Estimates for ideal, clean interfaces

formula, theory, remark, interface separation energy [J/m2]
P-AuBr(001) covered by hexagonal TiSe(10-10), ML-estimated r2SCAN+rVV10, this method failed a lab check: work of separation, 0.2
tetragonal CoSn2(101) covered by hexagonal YCu5(10-10), ML-estimated r2SCAN+rVV10, -, 2.3
cubic Sc3InN(110) covered by rhombohedral PdCoO2(0001), ML-estimated r2SCAN+rVV10, -, 5.1
tetragonal InBi(001) covered by CsCl-type PrCd(100), ML-estimated r2SCAN+rVV10, -, 1.7
perovskite YScO3(001) covered by rhombohedral NaInS2(10-14), ML-estimated r2SCAN+rVV10, -, 0.9
α-Ti2Se(100) covered by cubic V3Sb(110), ML-estimated r2SCAN+rVV10, -, 4.3
trirutile ZnSb2O6(100) covered by tetragonal Ca4Sb2O(001), ML-estimated r2SCAN+rVV10, -, 1.3
B1 KI(110) covered by hexagonal Co(0001), ML-estimated r2SCAN+rVV10, this method failed a lab check: work of separation, 0.5
cubic PbS(100) covered by monoclinic TiO(20-1), ML-estimated r2SCAN+rVV10, this method failed a lab check: work of separation, 1.5
hexagonal K3As(0001) covered by orthorhombic AuSn4(001), ML-estimated r2SCAN+rVV10, this method failed a lab check: work of separation, 0.9
orthorhombic antiperovskite Ca3AsN(110) covered by fluorite-type PrH2(111), ML-estimated r2SCAN+rVV10, this method failed a lab check: work of separation, 0.8
marcasite-type CuSe2(001) covered by 1T-PtTe2(0001), ML-estimated r2SCAN+rVV10, -, 0.4
Cmcm V2B3(111) on Pmmn Ag3Sn(021), ML-estimated r2SCAN+rVV10, -, 2.1
monoclinic HfSe3(101) covered by tetragonal CaHCl(001), ML-estimated r2SCAN+rVV10, -, 0.3
thortveitite-type Lu2Si2O7(110) covered by cubic FeCo(110), ML-estimated r2SCAN+rVV10, this method failed a lab check: work of separation, 1.1
P63/mmc Sr(10-10) on P63/mmc Ru(0001), ML-estimated r2SCAN+rVV10, -, 2.4